Estimated by a model fitted to DFT

Within ML-predicted r2SCAN+rVV10, scandium digermanide (010) deposited on cobalt distannide (100) is found to have an interface separation energy of 1.7 J m⁻².
Ti₃Ge(101) deposited on tribarium silicate (110) was studied in ML-predicted r2SCAN+rVV10 (remark: this method failed a lab check: work of separation), where its interface separation energy equals 2.11 J m⁻².
Within ML-predicted r2SCAN+rVV10, rhenium(101̄1) deposited on LaGa₂(101̄2) is found to have an interface separation energy of 3.36 J m⁻².
Fm-3m Cu(100) on I4/mmm TiAl3(001) was studied in ML-predicted r2SCAN+rVV10, where its interface separation energy equals 3.35 J m⁻².
LaCu₂(0001) deposited on ScRh₃(111) was studied in ML-predicted r2SCAN+rVV10, where its interface separation energy equals 3.29 J m⁻².
iron platinum (101) deposited on V₃B₂(110) was studied in ML-predicted r2SCAN+rVV10, where its interface separation energy equals 4.82 J m⁻².
Within ML-predicted r2SCAN+rVV10, the nickel monoaluminide (110)–titanium disilicide (001) (C49 structure) interface (remark: this method has passed no lab check, and failed one on pairs that react) is found to have a work of interfacial separation per unit area of 2.85 J m⁻².
P63/mmc Hf(0001) on Pm-3m Rb3AuO(100) was studied in ML-predicted r2SCAN+rVV10 (remark: this method failed a lab check: work of separation), where its interface separation energy equals 1.15 J m⁻².
Within ML-predicted r2SCAN+rVV10, the lead(111)–TaN-terminated ditantalum nitride (101̄1) (ε-Fe2N type) interface (remark: this method has passed no lab check, and failed one on pairs that react) is found to have a work of interfacial separation per unit area of 1.55 J m⁻².
Within ML-predicted r2SCAN+rVV10, niobium(110) deposited on molybdenum disilicide (101) is found to have an interface separation energy of 4.28 J m⁻².
Within ML-predicted r2SCAN+rVV10, NbIr(100) deposited on KDyS₂(101̄4) (remark: this method failed a lab check: work of separation) is found to have an interface separation energy of 1.84 J m⁻².
Within ML-predicted r2SCAN+rVV10, F-43m CdTe(110) on Pbcn AlTaO4(010) is found to have an interface separation energy of 0.48 J m⁻².
Within ML-predicted r2SCAN+rVV10, Cmcm CaTi2O4(001) on Pm-3m PdCu3(110) is found to have an interface separation energy of 1.72 J m⁻².
P63/mmc Zr2InN(10-10) on C2221 Y3TaO7(110) was studied in ML-predicted r2SCAN+rVV10 (remark: this method failed a lab check: work of separation), where its interface separation energy equals 1.39 J m⁻².
Within ML-predicted r2SCAN+rVV10, zirconium carbide (100) deposited on YbHg(100) is found to have an interface separation energy of 2.01 J m⁻².
Within ML-predicted r2SCAN+rVV10, P63/mmc Os(10-10) on P21/m HfS3(001) (remark: this method failed a lab check: work of separation) is found to have an interface separation energy of 1.44 J m⁻².